A fitted model's guesses for materials that may not exist (not first-principles results)

Crystal  Space group  System  Theory  Remark  Result
a-Ge–Si–Te–Se (22 at.% Ge, 6 at.% Si, 12 at.% Te and 60 at.% Se)  -  -  ML-r2SCAN+D3  a learned potential made the glass  E_form -0.2 eV per atom
hexagonal NbN(10-10)/cubic KBr(100) interface  -  -  ML-r2SCAN+rVV10 with HSE06 band edges  this method failed a lab check  electron barrier height 4.2 eV
ordered Ta₀.₆Nb₀.₄VP  C2/m, monoclinic  -  ML-DFT-PBEsol  -  predicted band gap 0.0 eV
Al2GeSe5  Pca21  -  ML-r2SCAN+rVV10  -  ΔH_f -0.7 eV per atom
Tl(0001) on Y2Si2O7(110) (thortveitite structure)  -  -  ML-r2SCAN+rVV10  this method failed a lab check  work of interfacial separation per unit area 0.5 J/m^2
orthorhombic CrB  -  (111) face  ML-RPBE  -  ΔE_ads(OH) at the RPBE level -0.4 eV
Y₂SiO₅  C2/c, monoclinic  -  ML-GW (G0W0@r2SCAN)  -  predicted band gap 7.5 eV
SnTe2  P21/c  (001) surface  ML-r2SCAN+rVV10  -  ionization potential 5.3 eV
EuPt₂Ga₂  I4/mmm, tetragonal  -  ML-DFT (r2SCAN)  -  bulk modulus B 112 GPa
GeRuSi  Pnma  -  ML-DFT (r2SCAN)  -  ΔH_f -0.3 eV per atom
C11b TaNi₂(001) covered by hexagonal V₂AlC(0001)  -  -  ML-r2SCAN+rVV10  this method failed a lab check  interface separation energy 5.5 J/m^2
YPt₂Ga  Pnma, orthorhombic  -  ML-r2SCAN+rVV10  -  elastic shear modulus 42 GPa
Al₀.₅In₀.₅As/In₀.₀₆₂₅Al₀.₉₃₇₅As₀.₆₂₅Sb₀.₃₇₅ heterojunction, pseudomorphic on GaAs(001)  -  -  ML-HSE06+SOC  this method failed a lab check  conduction band offset ΔE_c (positive if lower in In₀.₅Al₀.₅As) 0.0 eV
TiSi₂O₆  Pbcn, orthorhombic  neutral vacancy on the O sublattice, oxygen-rich environment  ML-DFT (r2SCAN)  -  E_f 5.6 eV
Ag(111)/ML α-In₂Se₃ (octahedral In down)  -  -  ML-r2SCAN+rVV10  -  unrelaxed work of adhesion 0.9 J/m^2
a-Ge–As–S (40 at.% Ge, 39 at.% As and 21 at.% S)  -  -  ML-r2SCAN+rVV10  a learned potential made the glass  modulus of elasticity 44 GPa
Sr₃ZrO₅  I-4, tetragonal  (101) face  ML-r2SCAN+rVV10  -  ionization potential 4.4 eV
crystalline Hf₃TaN₄/a-Al₂O₃ gate stack, with 2 interfacial O atoms per nm²  -  -  ML-DFT (r2SCAN)  a learned potential made the glass; this method failed a lab check  effective metal work function 4.5 eV
Na₂NiS₂  Cmc2₁, orthorhombic  Sc incorporated on the S sublattice  an ML model of the study of a defect (r2SCAN+rVV10, against HSE06's band edges)  further charges may be stable  ΔE_f of the defect at midgap under optimal growth conditions for its formation 4.1 eV
ordered Sc₂Se₀.₅S₂.₅  C2/m, monoclinic  H in an interstitial position  ML-hybrid DFT (HSE06)  further charges may be stable  (+/0) level relative to the valence band maximum 0.9 eV
orthorhombic Ag₃AsS₄(010) with a rhombohedral CdCl₂(0001) overlayer  -  -  ML-r2SCAN+rVV10 with HSE06 band edges  -  valence band offset ΔE_v (positive if lower in Ag₃AsS₄) -2.7 eV
HfPt₅Bi₂  I4/mmm, tetragonal  -  ML-DFT (r2SCAN)  -  resistivity ρ at 300 K 35 micro-ohm cm
monolayer GeSe on Ag(111)  -  -  ML-r2SCAN+rVV10 with HSE06 band edges  this method failed a lab check  electron barrier height 0.8 eV
CaGaSi2P  I4mm  (100) surface  ML-DFT-PBEsol  -  WF 4.0 eV
amorphous hafnium lanthanum oxynitride (Hf₀.₅₇La₀.₄₃O₁.₂₅₄N₀.₃₅₄)  -  -  ML-DFT (r2SCAN)  a learned potential made the glass  static dielectric constant 23
a-Ta₀.₄₁Te₀.₃₂Hf₀.₂₇Ox  -  -  ML-r2SCAN+rVV10  a learned potential made the glass  modulus of elasticity 81 GPa
Rh(100)/ML PtS₂  -  -  ML-r2SCAN+rVV10 with HSE06 band edges  this method failed a lab check  electron barrier height 1.3 eV
amorphous Co–Au–P alloy (76 at.% Co, 13 at.% Au and 11 at.% P)  -  -  ML-DFT (r2SCAN)  a learned potential made the glass; the modulus is about 15% above a fully relaxed glass's  modulus of elasticity 131 GPa
amorphous S30Sb22Se48  -  -  ML-r2SCAN+rVV10  a learned potential made the glass  ρ 4.3 g/cm3
full-Heusler Co₂FeAl(100) covered by monoclinic Bi₂Se₃O₁₀(100)  -  -  ML-r2SCAN+rVV10  this method failed a lab check  interface separation energy 2.5 J/m^2
Nd₅GaSe₅  C2/m, monoclinic  -  ML-DFT (r2SCAN)  -  elastic shear modulus 35 GPa
ScV24W2C3  P3m1  -  ML-r2SCAN, quasi-harmonic to first order  -  mean linear thermal expansion coefficient at 300 K from r2SCAN 6 ppm/K